Estimates, from a fitted model

Columns: ML-estimated high-frequency dielectric constant; ML-estimated compression modulus [gigapascals]
CuI2, 6.9, 18
Be0.9Hg0.1Se, 5.9, 80
YPdF5, 2.36, 57
BaNiSe3, 9.4, 41
Cu0.85Ag0.15HC5O4, 3.22, 22
AlTe, 7.8, 28
Nd5TaSe6S4, 8.8, 71
Ga0.03Si2.97H5, 4.59, 12
PrTaO4, 4.56, 160
FeSb2Se4, 12.9, 32
Sb2S5 (P21/c), 8.6, 18
Sc2GeO4, 4.52, 140
MnZn(CoSe2)4, 13.8, 90
Eu5Zn4P6, 11.1, 59
TiAu12O20, 7.8, 120
In0.8Ga0.2P, 9.3, 71
PtBr2, 5.9, 19
Sr2Zn2AgF9, 2.11, 70
CaAg3Sb3Te7, 24.2, 42
CBr3.8Cl0.2, 3.61, 8
Mg0.9Cd0.1SiP2, 7.8, 80
cubic NaBr0.2I0.8 (Fm-3m, No. 225), 2.99, 17
Cl13LiNa3Sc3, 2.80, 19
Fe0.77Cu0.23Al2O4 (Fd-3m), 3.45, 210